Rough figures, taken from calculations and perturbed at random

Q: What does approximate r²SCAN give for vacancy-mediated oxygen diffusion on the silicon sublattice in 3C-silicon carbide (F-43m) (net charge 0, unpaired electrons: 2) (remark: The search reached its limit of time before it had tried every likely hop, so a lower path is likelier than usual; In r2SCAN the search met a form with two or more host atoms on other elements' sites, 4.7 eV under the path's top; The r2SCAN search in 128 sites also met a path whose top is at only about 6.1 eV; If the spin changes on the way, to 0 unpaired electrons, the barrier in r2SCAN could be as low as 4.90 eV, or lower if opposite spins part; If the spin changes on the way, to 0 unpaired electrons, the barrier in HSE06 could be as low as 5.23 eV, or lower if opposite spins part; In r2SCAN, in the smaller cell, this record's own spin lies at only 5.03 eV at the highest saddle of the path with 0 unpaired electrons)?
A: The 3D migration energy barrier E_m is 6.9 eV.

Q: What does approximate HSE give for the copper interstitial (Cu_{i}) in m-hafnium oxide?
A: The (+1/-1) defect level below the bottom of the conduction band is 1.31 eV.

Q: What does approximate HSE give for Nb migration by the vacancy mechanism in GeO2 (P42/mnm) (rutile, on Ge's site, paired with a vacancy of Ge, charge -3)?
A: The barrier to migration in the [0 0 1] direction is 4.07 eV.

Q: What does approximate HSE give for the germanium–vacancy complex (GeAl–VN) in w-aluminum nitride (remark: Ge_Al–v_N(-4) may not be converged)?
A: The binding energy E_b ((Ge_{Al}-V_{N})[-4] formed from Ge_{Al}[-1] + V_{N}[-2] + e⁻, positive means attraction) is 3.18 eV.

Q: What does approximate HSE give for Si on Al's site next to a vacancy of Al in alpha-Al2O3 (R-3c) (remark: Si_Al–v_Al can rearrange into a lower defect; v_Al can rearrange into a lower defect)?
A: The binding energy E_b ((Si_{Al}-V_{Al})[+1] formed from Si_{Al}[+1] + V_{Al}[0], positive means attraction) is 0.59 eV.

Task: estimate the approximate HSE result for the beryllium–beryllium complex (BeC–BeC) in diamond (carbon).
Answer: binding energy E_b (n-type limit, E_F = E_c, positive means attraction) -3.94 eV

Q: What does approximate HSE give for the germanium–nitrogen complex (GeSi–NSi) in diamond cubic silicon?
A: The binding energy E_b (neutral pair from neutral constituents, positive means attraction) is 0.2 eV.

Task: estimate the approximate r²SCAN result for vacancy-mediated boron diffusion on the gallium sublattice in β-gallium oxide (C2/m) (triply negative).
Answer: barrier to migration in the [0 1 0] direction 2.43 eV

Task: estimate the approximate HSE result for the iron–oxygen complex (FeGa–ON) in wurtzite gallium nitride.
Answer: binding energy E_b ((Fe_{Ga}-O_{N})[0] formed from Fe_{Ga}[-1] + O_{N}[+1], positive means attraction) 0.76 eV

Task: estimate the approximate HSE result for La on Zr's site next to Ta on Zr's site in monoclinic ZrO2 (P21/c).
Answer: donor ionization energy (+1/0) 4.28 eV

Q: What does approximate HSE give for the aluminum–fluorine complex (AlSi–FO) in sinoite (disilicon dinitride oxide)?
A: The binding energy E_b ((Al_{Si}-F_{O})[0] formed from Al_{Si}[-1] + F_{O}[+1], positive means attraction) is 1.3 eV.

Task: estimate the approximate HSE result for the silicon–tellurium complex (SiGa–TeAs) in ZB gallium arsenide.
Answer: binding energy E_b ((Si_{Ga}-Te_{As})[0] formed from Si_{Ga}[+1] + Te_{As}[+1] + 2 e⁻, positive means attraction) 0.25 eV

Task: estimate the approximate HSE result for the aluminum–gallium complex (AlHf–GaHf) in ordered Hf0.5Zr0.5O2 (Pc) (alloy in an ordered configuration) (remark: some electrons of Al_Hf–Ga_Hf(-4) may be the host's own; Al_Hf–Ga_Hf(-4) may not be converged; some electrons of Ga_Hf(-3) may be the host's own; the host may rearrange around Ga_Hf(-3)).
Answer: binding energy E_b ((Al_{Hf}-Ga_{Hf})[-4] formed from Al_{Hf}[-1] + Ga_{Hf}[-3], positive means attraction) 0.22 eV

Q: What does approximate HSE give for B on Si's site next to a vacancy of Si in zinc-blende SiGe (F-43m) (an ordered alloy) (remark: B_Si–v_Si(+1) can rearrange into a lower defect; B_Si–v_Si can rearrange into a lower defect)?
A: The (+1/0) defect level above the top of the valence band is 0.59 eV.

Task: estimate the approximate HSE result for the germanium–vacancy complex (GeSi–VO) in low quartz (silica) (remark: the host may rearrange around Ge_Si–v_O(-2)).
Answer: binding energy E_b ((Ge_{Si}-V_{O})[-2] formed from Ge_{Si}[-1] + V_{O}[-1], positive means attraction) 1.74 eV

Q: What does approximate HSE give for the aluminum–aluminum complex (AlSi–AlSi) in zircon-type ZrSiO4?
A: The (0/-2) defect level above the top of the valence band is 1.45 eV.